Machine-learning estimates, not calculations

| crystal | method | remark | W_sep [J m⁻²] |
|---|---|---|---|
| Fm-3m Ni(100)/Fm-3m ZrO2(110) interface | surrogate r²SCAN+rVV10 | this method failed a lab check: work of separation | 1.9 |
| Fm-3m Pd(100)/Fm-3m LiF(100) interface | surrogate r²SCAN+rVV10 | this method failed a lab check: work of separation | 0.5 |